Surrogate-model predictions for possibly hypothetical materials

orthorhombic MnSc$_5$ in Cmmm
functional: ML-r²SCAN
R(450 nm): 43 %

orthorhombic Sr$_5$PdFe$_6$ in Immm
functional: ML-r²SCAN
R(450 nm): 46 %

cubic VMnPdGe in F$\bar{4}$3m
functional: ML-r²SCAN
R(450 nm): 48 %

tetragonal TaPtW$_2$ in P4/mmm
functional: ML-r²SCAN
R(450 nm): 55 %

tetragonal NbPd$_3$Pt$_4$ in I4/mmm
functional: ML-r²SCAN
R(450 nm): 65 %

orthorhombic ZnPdGeSi in Cmcm
functional: ML-r²SCAN
R(450 nm): 60 %

hexagonal Nb$_2$ScN in P6$_3$/mmc
functional: ML-r²SCAN
R(450 nm): 51 %

U2Ni2Ga in P42/mnm
functional: ML-r²SCAN
R(450 nm): 54 %

Ag2AlSn in P4/mmm
functional: ML-r²SCAN
R(450 nm): 76 %

trigonal Hf$_2$Mg$_4$ZnIn in P$\bar{3}$m1
functional: ML-r²SCAN
R(450 nm): 53 %

Ta2Ga3Sn2 in C2/m
functional: ML-r²SCAN
R(450 nm): 56 %

cubic Sr$_3$Re$_8$Sb$_4$ in Fm$\bar{3}$m
functional: ML-r²SCAN
R(450 nm): 48 %

monoclinic Sc$_3$Cu$_4$Ga$_2$ in C2/m
functional: ML-r²SCAN
R(450 nm): 40 %

CaRh5P3 in P4/nmm
functional: ML-r²SCAN
R(450 nm): 53 %

cubic Au$_4$Rh$_5$ in I$\bar{4}$3m
functional: ML-r²SCAN
R(450 nm): 66 %

hexagonal LaY in P6$_3$/mmc
functional: ML-r²SCAN
R(450 nm): 65 %